Surrogate-model predictions

Calculations on cubic SrHg(111) covered by cubic TaIr₃(111) with ML-predicted r2SCAN+rVV10 yield a work of separation of 2.59 J/m².